Output of a DFT surrogate for possibly hypothetical materials (not calculations)

We ran ML-hybrid DFT (HSE06) on SrTiZr2O7 (strontium titanium zirconium oxide) (space group Cmcm, orthorhombic) and found that its refractive index is 2.04.

When La3MgLuTe7 (space group P63) is calculated with ML-DFT (r2SCAN), the hole mass (along c) is 0.52 m_e.